# A fitted model's guesses for real and hypothetical materials

## orthorhombic SrLaAgAl<sub>3</sub> in Fmmm, orthorhombic
ML-r²SCAN results
Re(ε) at 633 nm: -1.7

## tetragonal Pt<sub>6</sub>Zn<sub>2</sub>CN in P4/mmm, tetragonal
ML-r²SCAN results
mean sound speed: 2.11 km/s

## rhombohedral La<sub>3</sub>Hf<sub>2</sub>N<sub>4</sub> in R-3m, rhombohedral
ML-r²SCAN results
imaginary dielectric function ε<sub>2</sub> (interband only) at 1.5 eV: 15.3

## rhombohedral HfV(BO<sub>3</sub>)<sub>2</sub> in R-3, rhombohedral
ML-HSE06 results
volume magnetization μ<sub>0M</sub>: 0.000 T

## monoclinic AgClI in C2/c, monoclinic
ML-r2SCAN shifted to the HSE06 gap results
estimated absorption threshold measured from the band-gap energy: 0.075 eV

## monoclinic Cs<sub>2</sub>Ti<sub>3</sub>Cl<sub>8</sub> in C2/m, monoclinic
ML-r2SCAN+U and HSE06 results
refractive index n: 1.648

## monoclinic CaZrCdGeN<sub>4</sub> in Cm, monoclinic, at a temperature of 300 K
ML-r²SCAN results
thermal diffusivity of the lattice: 3.28 mm²/s

## Ba2Pd3GaSb4 in P4mm
ML-r2SCAN+rVV10 results
V/N: 25.0 Å3/atom